# Output of a DFT surrogate

Formula, Space group, Theory, Remark, Result
TiN(001)/VN(110) (rock salt type), -, ML-r2SCAN+rVV10, this method failed a lab check, work of separation 2.51 J/m²
rhombohedral CaGe2As2, "R-3m, no. 166", ML-r2SCAN+rVV10, -, bulk modulus 60 GPa
Co(0001)/single-layer WSi2N4, -, ML-r2SCAN+rVV10, -, unrelaxed work of separation 0.47 J/m²
"a-Ba–Te–Se (23 at.% Ba, 50 at.% Te and 27 at.% Se)", -, ML-r2SCAN+rVV10, a learned potential made the glass, density 5.39 g/cm³
orthorhombic Rb2Sn2S3, "Fmm2, no. 42", ML-r2SCAN+rVV10, -, formation energy -0.92 eV per atom
La6Ti3CrRh5, P63/m, ML-PBEsol, -, resistivity at 300 K 159 μΩ cm
a-HfAlZrOx (Hf:Al:Zr = 55:35:10), -, ML-r2SCAN with HSE06's shift, a learned potential made the glass; this method failed a lab check, predicted Tauc gap 5.51 eV
(100) B2 plutonium monoantimonide surface, -, ML-r2SCAN, -, surface energy 0.90 J/m²